Estimated by a model fitted to DFT

[ML-predicted r2SCAN] Al2O3, mobile interstitial Mn [+2], corundum: rate-limiting migration barrier = 3.51 eV
[ML-estimated r2SCAN] ZrO2 (P42/nmc), -1 state of the Au interstitial, tetragonal: migration barrier = 1.54 eV
[ML-HSE06] monoclinic Ga2O3, single Zr atom replacing Ga next to Re at a site normally held by Ga: binding energy (positive if they attract) (Re_Ga(+2) + Zr_Ga(+1) → Re_Ga–Zr_Ga(+3)) = -0.63 eV
[ML-estimated HSE06] 4H-SiC, Be at a site normally held by Si and a single N interstitial on neighbouring sites (remark: shallow levels aren't counted): position of the +1/0 level above the VBM = 0.78 eV
[surrogate r2SCAN] Si3N4 (P63/m), Ti migration by the interstitial mechanism, β-phase, charge +4: migration barrier = 0.55 eV
[ML-predicted HSE06] wurtzite GaN, V_Ga vacancy paired with a Be_i interstitial: binding energy of the pair in charge state +1 = 3.5 eV
[surrogate HSE06] monoclinic HfO2, Re_Hf-Sn_Hf pair (remark: shallow levels aren't counted): energy of the +3/+2 transition above the valence band top = 1.94 eV
[ML-predicted HSE06] rhombohedral perovskite LaAlO3, 1NN complex of Sn occupying one Al site with Mo on the Al sublattice: complex binding energy with E_F at mid-gap = -0.24 eV
[ML-predicted HSE06] GaAs (F-43m), O migration by the interstitial mechanism, zinc-blende, charge 0: migration energy = 2.06 eV
[ML-HSE06] HfSiO4 (I41/amd), In-on-Hf substitution as a nearest neighbour of Be substituting for Si: binding energy evaluated at the valence band's top = 0.49 eV
[surrogate HSE06] HfZrO4 (Pc), Si_Hf-Cu_i pair, an ordered alloy (remark: shallow levels aren't counted): +2/+1 level, VBM-referenced = 2.5 eV
[surrogate HSE06] Si-I, Te substituting for Si paired with a Co interstitial: binding energy of the pair in charge state +2 = -0.22 eV
[ML-HSE06] bulk hexagonal BN, single Mg atom replacing B in the first coordination shell of the P_B substitutional defect (remark: shallow levels aren't counted): +2/+1 thermodynamic level below the CBM = 5.18 eV
[surrogate HSE06] argutite (GeO2), nearest-neighbor pair of scandium substituting for germanium and nitrogen on the oxygen site: binding energy associated with N_O(-1) + Sc_Ge(-1) → N_O–Sc_Ge(-2) = -0.87 eV
[estimated HSE06] α-quartz SiO2 (P3221), P_O-Sb_Si pair (remark: shallow levels aren't counted): ε(+4/+3) referenced to the valence band edge = 0.23 eV
[ML-estimated HSE06] 2H-AlN, complex of the aluminum vacancy and a nitrogen interstitial (remark: shallow levels aren't counted): +2/+1 thermodynamic level (from VBM) = 1.03 eV
[ML-estimated HSE06] wurtzite ZnO, P occupying one O site next to Al occupying one Zn site (remark: shallow levels aren't counted): +1/0 level, VBM-referenced = 0.82 eV
[ML-estimated HSE06] α-SnO (P4/nmm), C on O's site next to interstitial Mn (remark: shallow levels aren't counted): E(+2/+1) − E_VBM = 0.42 eV
[ML-r2SCAN] La2O3, Cu(La) diffusing via V(La) [-4], hexagonal: migration energy = 1.64 eV
[estimated HSE06] diamond, Si_C-Ni_i pair: neutral complex dissociation energy = 0.25 eV
[surrogate HSE06] diamond-cubic Ge (Fd-3m), complex of the N-on-Ge substitution and an extra F atom between lattice sites at nearest-neighbour separation: pair binding energy for a Fermi level at the conduction band's bottom = 0.31 eV
[ML-estimated HSE06] bixbyite In2O3, interstitial F atom next to a single Fe interstitial: E_B (neutral) = 2.22 eV
[estimated HSE06] tetragonal SrTiO3, Be on Ti's site next to Li on Sr's site: reaction energy gain for Be_Ti(-2) + Li_Sr(-1) → Be_Ti–Li_Sr(-3) = -0.1 eV
[ML-HSE06] ZrSiO4 (I41/amd), I_O + V_O complex, q = +1, zircon-type: migration energy = 4.35 eV